Crystal  Functional  Remark  Result
interface of Si0.65625Ge0.21875Sn0.125 with Al0.25Ga0.75As, coherently strained to (001)-oriented AlAs0.1875P0.8125  ML-HSE06 + spin-orbit coupling  this method failed a lab check  barrier height for electrons going from Si0.65625Ge0.21875Sn0.125 to Al0.25Ga0.75As 0.48 eV
interface of Ge0.875Sn0.125 with Si0.0625Ge0.84375Sn0.09375, coherently strained to (110)-oriented GaAs  ML-HSE06 + spin-orbit coupling  this method failed a lab check  barrier height for electrons going from Ge0.875Sn0.125 to Si0.0625Ge0.84375Sn0.09375 0.08 eV
interface of GaSb with GaAs, coherently strained to (001)-oriented GaSb  ML-HSE06 + spin-orbit coupling  this method failed a lab check  barrier height for electrons going from GaSb to GaAs -0.71 eV
interface of In0.4375Al0.5625As with Si0.59375Ge0.40625, coherently strained to (110)-oriented Ge0.9Sn0.1  ML-HSE06 + spin-orbit coupling  this method failed a lab check  barrier height for electrons going from In0.4375Al0.5625As to Si0.59375Ge0.40625 -0.42 eV
interface of In0.375Ga0.625As0.5625Sb0.4375 with GaAs0.6875Sb0.3125, coherently strained to (001)-oriented GaAs  ML-HSE06 + spin-orbit coupling  this method failed a lab check  barrier height for electrons going from In0.375Ga0.625As0.5625Sb0.4375 to GaAs0.6875Sb0.3125 0.16 eV
interface of Ge0.90625Sn0.09375 with Si0.625Ge0.375, coherently strained to (110)-oriented Si  ML-HSE06 + spin-orbit coupling  this method failed a lab check  barrier height for electrons going from Ge0.90625Sn0.09375 to Si0.625Ge0.375 0.16 eV
interface of In0.1875Al0.4375Ga0.375As0.8125P0.1875 with MgS0.625Se0.0625Te0.3125, coherently strained to (001)-oriented InP  ML-HSE06 + spin-orbit coupling  this method failed a lab check  barrier height for electrons going from In0.1875Al0.4375Ga0.375As0.8125P0.1875 to MgS0.625Se0.0625Te0.3125 0.46 eV
interface of InAs0.625P0.375 with In0.125Al0.875P, coherently strained to (001)-oriented InP  ML-HSE06 + spin-orbit coupling  this method failed a lab check  barrier height for electrons going from InAs0.625P0.375 to In0.125Al0.875P 0.37 eV
interface of InAs0.3125P0.6875 with Cd0.5Mg0.5S0.4375Se0.5625, coherently strained to (001)-oriented InP  ML-HSE06 + spin-orbit coupling  this method failed a lab check  barrier height for electrons going from InAs0.3125P0.6875 to Cd0.5Mg0.5S0.4375Se0.5625 0.37 eV
interface of In0.625Ga0.375As0.5P0.5 with In0.3125Al0.6875As0.5625Sb0.4375, coherently strained to (001)-oriented GaAs0.8125P0.1875  ML-HSE06 + spin-orbit coupling  this method failed a lab check  barrier height for electrons going from In0.625Ga0.375As0.5P0.5 to In0.3125Al0.6875As0.5625Sb0.4375 0.25 eV
interface of In0.0625Al0.125Ga0.8125As0.875Sb0.125 with In0.6875Ga0.3125As, coherently strained to (110)-oriented In0.1875Al0.8125As  ML-HSE06 + spin-orbit coupling  this method failed a lab check  barrier height for electrons going from In0.0625Al0.125Ga0.8125As0.875Sb0.125 to In0.6875Ga0.3125As -0.42 eV
interface of GaAs0.4375Sb0.5625 with In0.125Al0.875Sb, coherently strained to (001)-oriented GaAs0.3125Sb0.6875  ML-HSE06 + spin-orbit coupling  this method failed a lab check  barrier height for electrons going from GaAs0.4375Sb0.5625 to In0.125Al0.875Sb 0.49 eV
In0.5Al0.125Ga0.375As/Al0.6875Ga0.3125Sb on InP(001)  ML-HSE06 + spin-orbit coupling  this method failed a lab check  barrier height for electrons going from In0.5Al0.125Ga0.375As to Al0.6875Ga0.3125Sb 0.76 eV
GaAs0.5Sb0.5/In0.875Ga0.125As on In0.9375Ga0.0625As(001)  ML-HSE06 + spin-orbit coupling  this method failed a lab check  barrier height for electrons going from GaAs0.5Sb0.5 to In0.875Ga0.125As -0.48 eV
interface of Si0.4375Ge0.4375Sn0.125 with Si, coherently strained to (110)-oriented Si0.5Ge0.5  ML-HSE06 + spin-orbit coupling  this method failed a lab check  barrier height for electrons going from Si0.4375Ge0.4375Sn0.125 to Si -0.11 eV
Al0.375Ga0.625As/ZnS0.625Te0.375 on GaAs(110)  ML-HSE06 + spin-orbit coupling  this method failed a lab check  barrier height for electrons going from Al0.375Ga0.625As to ZnS0.625Te0.375 -0.18 eV